formula  symmetry  case  theory  remark  result
ordered Hg₀.₅Cd₀.₅Te₀.₅Se₀.₅  R3m  Cr-on-Cd substitution  ML-r2SCAN+rVV10 with HSE06 band edges  further charges may be stable  E(+/0) - E_VBM 0.12 eV
Li4YPu3In6S15  R-3m  -  ML-r2SCAN meta-GGA  -  modulus of rigidity 26.1 GPa